{"formula": "Ba₄Tm₆O₁₃", "sg": "Iba2, No. 45", "xc": "ML-r2SCAN", "modulus of elasticity in shear [GPa]": 58}
{"formula": "SrLa₈In₄Sn₅Te₂Se₄", "sg": "I-4m2, No. 119", "xc": "ML-r2SCAN+rVV10", "modulus of elasticity in shear [GPa]": 34}
{"formula": "ordered Cs₁.₇₅Rb₀.₂₅GeO₃", "sg": "P-4m2, No. 115", "xc": "ML-PBEsol", "modulus of elasticity in shear [GPa]": 12}
{"formula": "ordered Hg₀.₂Cd₀.₈Te", "sg": "I-4, No. 82", "xc": "ML-r2SCAN", "modulus of elasticity in shear [GPa]": 14}